Rough figures, taken from calculations and perturbed at random

Crystal, Symmetry, System, Theory, Remark, Result
4H-SiC, P63mc, vacancy on the Si sublattice paired with Cl substituting for C at nearest-neighbour distance, approximate HSE06, v_Si can rearrange into a lower defect, binding energy (positive if they attract) (Cl_C(+1) + v_Si(-2) → Cl_C–v_Si(-1)) 6.85 eV
2H-WSe2, -, first-neighbour pair formed by Nb occupying one W site and a vacancy on the W sublattice, approximate HSE06, -, energy released by the reaction Nb_W(-1) + v_W(0) + h⁺ → Nb_W–v_W(0) 0.82 eV
monoclinic ZrO2, -, Si on the Zr site beside Al in place of one Zr atom, approximate HSE06, the host may rearrange around Al_Zr–Si_Zr(+1), charge-conserving binding energy for Al_Zr(0) + Si_Zr(+1) → Al_Zr–Si_Zr(+1) 0.88 eV
wurtzite GaN, -, nearest-neighbor pair of scandium substituting for gallium and boron in place of one gallium atom, approximate HSE06, -, pair binding energy for a Fermi level at mid-gap 0.3 eV
B1 MgO, -, nearest-neighbor pair of Ti on the Mg site and Li in place of one Mg atom, approximate HSE06, -, "energy lowering upon pairing, Li_Mg(-1) + Ti_Mg(0) → Li_Mg–Ti_Mg(-1) -0.41 eV"
monoclinic HfO2, -, Sr on the Hf sublattice paired with substitutional Zr on the Hf site at nearest-neighbour distance, approximate HSE06, the host may rearrange around Sr_Hf(0), fixed-charge binding energy for Sr_Hf(0) + Zr_Hf(0) → Sr_Hf–Zr_Hf(0) -0.72 eV
α-quartz SiO2, -, Hf on Si's site next to Hf on Si's site, approximate HSE06, -, charge-neutral pair binding energy 0.32 eV
bixbyite In2O3, -, "Si atom occupying an In site paired with an extra, interstitial H atom", approximate HSE06, -, pair binding energy for a Fermi level at mid-gap 0.19 eV
α-Al2O3, R-3c, nearest-neighbour pair of Hf substituting for Al and Zn occupying one Al site, approximate HSE06, -, defect-pair binding energy for Hf_Al(+1) + Zn_Al(-1) → Hf_Al–Zn_Al(0) 0.97 eV
HfSiO4, I41/amd, nearest-neighbor pair of Ti substituting for Hf and a N atom occupying an O site, approximate HSE06, N_O–Ti_Hf(+5) may not be converged; the host may rearrange around N_O–Ti_Hf(+5); N_O(+5) may not be converged; the host may rearrange around N_O(+5), complex binding energy for total charge +5 -0.11 eV
diamond, -, Ge_C-V_C complex, approximate HSE06, -, "energy lowering upon pairing, Ge_C(0) + v_C(-2) → Ge_C–v_C(-2) 7.59 eV"
zinc-blende ZnSe, -, In on Zn's site next to a vacancy of Se, approximate HSE06, -, binding energy (positive if they attract) (In_Zn(+1) + v_Se(0) + 2 e⁻ → In_Zn–v_Se(-1)) 1.62 eV